Approximate values from a learned model

Formula	Symmetry	Case	Functional	Remark	Result
Be4Zn2Sn6As3P9	P-421c	(101) surface	ML-r2SCAN+rVV10	-	specific surface energy 1.07 J/m²
LaAuSe2	Pbcm	-	ML-r2SCAN+rVV10	-	conduction-band effective mass 0.54 m_0
Ca2Rh3Cu	R-3m	(21-31) surface	ML-r2SCAN	-	specific surface energy 1.45 J/m²
Fm-3m Na2O(110) on I41/amd HfSiO4(100)	-	-	ML-r2SCAN+rVV10	this method failed a lab check	interface separation energy 1.69 J/m²
(023̄) Sr₈PoZr₇O₂₄ surface	P1̄, triclinic	-	ML-r2SCAN	-	specific surface energy 1.15 J/m²
Rh₂MnSb	P2₁/m, monoclinic	-	ML-r2SCAN+rVV10	-	predicted electronic band gap 0.00 eV
(011) tin monosulfide surface	Pnma, orthorhombic	from the bulk band edges	ML-HSE06	-	ionization potential (IP) 4.90 eV
ZnGeSb2	Pna21	(210) surface	ML-r2SCAN+rVV10	-	specific surface energy 0.63 J/m²
H₂₄C₂₃N₈O₆	Pccm, orthorhombic	temperature: 300 K	ML-r2SCAN+rVV10	-	isotopically pure lattice thermal conductivity 1.84 W/m·K
PtSn₂Ag₂₇Zr₂Ca₄	R3̄m, rhombohedral	-	ML-r2SCAN	-	plasma frequency 3.20 eV
(111) CoSrGe₂ surface	Cmcm, orthorhombic	-	ML-r2SCAN	-	specific surface energy 0.89 J/m²
(0001) ordered Ba₀.₈₇₅Sr₀.₁₂₅V₂O₆ surface	P3̄1m, trigonal	from the bulk band edges	ML-r2SCAN	-	ionization potential (IP) 5.86 eV
As₂O₂Se	P4̄3n, cubic	-	ML-r2SCAN	-	conduction-band effective mass 0.83 m_0
SnRu2PtRh	P6/m	-	ML-r2SCAN	-	shear modulus μ 89 GPa
(310) ordered Ta₀.₈Nb₀.₂C surface	I4/m, tetragonal	-	ML-r2SCAN	-	work function Φ 3.57 eV
(110) SnBiLiO₄ surface	Imma, orthorhombic	-	ML-r2SCAN	-	specific surface energy 0.56 J/m²